Task: estimate the ML-r²SCAN+rVV10, quasi-harmonic to first order result for Ni$_5$Sb$_2$ (space group C2/m).
Answer: α$_V$/3 at 300 K (r2SCAN) 13.6 ×10⁻⁶ K⁻¹

Task: estimate the ML-r²SCAN+rVV10, quasi-harmonic to first order result for Dy$_2$MnSb$_4$ (space group P-4m2).
Answer: α$_V$/3 at 300 K (r2SCAN) 12.9 ×10⁻⁶ K⁻¹

Q: What does ML-r²SCAN, quasi-harmonic to first order give for B21Se24N5 (space group P312)?
A: The α$_V$/3 at 300 K (r2SCAN) is 6.2 ×10⁻⁶ K⁻¹.

Task: estimate the ML-r²SCAN, quasi-harmonic to first order result for Co2Ge (space group Pnma).
Answer: α$_V$/3 at 300 K (r2SCAN) 14.0 ×10⁻⁶ K⁻¹

Q: What does ML-DFT-r2SCAN give for Mg$_3$InN$_3$ (space group P4/mmm)?
A: The α$_V$/3 at 300 K is 12.1 ×10⁻⁶ K⁻¹.

Q: What does ML-r²SCAN, quasi-harmonic to first order give for SrGa$_4$S$_7$ (space group Pmn2$_1$)?
A: The α$_V$/3 at 300 K (r2SCAN) is 13.1 ×10⁻⁶ K⁻¹.

Task: estimate the ML-r²SCAN, quasi-harmonic to first order result for Hf$_5$In$_2$B$_8$ (space group P-6m2).
Answer: α$_V$/3 at 300 K (r2SCAN) 7.2 ×10⁻⁶ K⁻¹

Task: estimate the ML-r²SCAN, quasi-harmonic to first order result for Mo4SnAlO2 (space group P-6m2).
Answer: α$_V$/3 at 300 K (r2SCAN) 8.4 ×10⁻⁶ K⁻¹

Task: estimate the ML-r²SCAN, quasi-harmonic to first order result for Pr$_2$RhAu (space group P2$_1$/m).
Answer: α$_V$/3 at 300 K (r2SCAN) 11.4 ×10⁻⁶ K⁻¹

Q: What does ML-r²SCAN, quasi-harmonic to first order give for Cs$_2$HgPdF$_6$ (space group Fm-3m)?
A: The α$_V$/3 at 300 K (r2SCAN) is 14.2 ×10⁻⁶ K⁻¹.

Task: estimate the ML-r²SCAN, quasi-harmonic to first order result for Fr$_2$HgCdF$_6$ (space group Fm-3m).
Answer: α$_V$/3 at 300 K (r2SCAN) 13.6 ×10⁻⁶ K⁻¹

Q: What does ML-DFT-r2SCAN give for Lu2Pb2O7 (space group Fd-3m)?
A: The α$_V$/3 at 300 K is 10.5 ×10⁻⁶ K⁻¹.

Task: estimate the ML-r²SCAN, quasi-harmonic to first order result for La$_3$CBi (space group Pnma).
Answer: α$_V$/3 at 300 K (r2SCAN) 9.7 ×10⁻⁶ K⁻¹

Q: What does ML-r²SCAN, quasi-harmonic to first order give for GaGdO$_3$ (space group R-3c)?
A: The α$_V$/3 at 300 K (r2SCAN) is 9.1 ×10⁻⁶ K⁻¹.

Task: estimate the ML-DFT-r2SCAN result for Co$_3$Ca (space group Pm-3m).
Answer: α$_V$/3 at 300 K 16.0 ×10⁻⁶ K⁻¹

Q: What does ML-r²SCAN, quasi-harmonic to first order give for TcO2 (space group P42/mnm)?
A: The α$_V$/3 at 300 K (r2SCAN) is 3.1 ×10⁻⁶ K⁻¹.

Q: What does ML-DFT-r2SCAN give for HoNb2Ni6 (space group Pm-3m)?
A: The α$_V$/3 at 300 K is 10.3 ×10⁻⁶ K⁻¹.

Q: What does ML-r²SCAN, quasi-harmonic to first order give for LaBi$_2$C$_{16}$ (space group Cm)?
A: The α$_V$/3 at 300 K (r2SCAN) is 6.6 ×10⁻⁶ K⁻¹.

Q: What does ML-r²SCAN, quasi-harmonic to first order give for Re$_5$PtB (space group Cmcm)?
A: The α$_V$/3 at 300 K (r2SCAN) is 5.7 ×10⁻⁶ K⁻¹.

Task: estimate the ML-DFT-r2SCAN result for GaCuIrO$_4$ (space group Fd-3m).
Answer: α$_V$/3 at 300 K 7.2 ×10⁻⁶ K⁻¹

Task: estimate the ML-r²SCAN+rVV10 result for MgZnGe$_2$As$_4$ (space group I-4).
Answer: α$_V$/3 at 300 K 6.1 ×10⁻⁶ K⁻¹

Q: What does ML-DFT-r2SCAN give for Sr$_{11}$YTi$_8$N$_{14}$O$_{14}$ (space group Cm)?
A: The α$_V$/3 at 300 K is 8.7 ×10⁻⁶ K⁻¹.

Q: What does ML-r²SCAN+rVV10, quasi-harmonic to first order give for Y$_6$Ta$_3$Te$_8$As$_4$ (space group Immm)?
A: The α$_V$/3 at 300 K (r2SCAN) is 10.1 ×10⁻⁶ K⁻¹.

Q: What does ML-DFT-r2SCAN give for Ca$_2$SnO$_4$ (space group P4$_1$22)?
A: The α$_V$/3 at 300 K is 7.1 ×10⁻⁶ K⁻¹.